Estimates, from a fitted model

For each compound: ML-estimated highest optical mode frequency [wavenumbers]; ML-estimated heat conductivity [W/(m K)]
Sn5Fe3Pb3Bi3O20 689 1.83
AgBO2 1393 2.89
CrSeBr 294 3.70
Ta0.65Fe1.35Si 455 6.3
Sc0.95Fe0.05H1.92 1318 26.8
CoNa(SO4)2 1262 2.91
Ba0.25Sr0.75Mn5S6O24 1233 2.20
Hg9H4S4O19 2041 1.23
ScCu2SbO6 764 4.66
O4Ru0.99SiZr0.01 967 11.5
YYbO3 628 4.39
YAl3B3.68As0.32O12 1348 7.2
Mg0.9Ca0.1O 579 10.7
Mn2O8Sr3 837 1.82
Na0.99Rb0.01Cl 172 5.5
KAlH8N4 3403 2.06
Cs2Ga2N2O9 1437 1.33
NaCaF3 416 3.66
Rb2Ru2Ge4O13 922 3.01
HfSnS4 347 3.09
Ba0.9Sr0.1SbO3 679 2.11
Bi(GaO2)3 846 2.99
K2SrTa1.9Ir0.1O7 833 2.16
Sn3IrO5F 765 3.96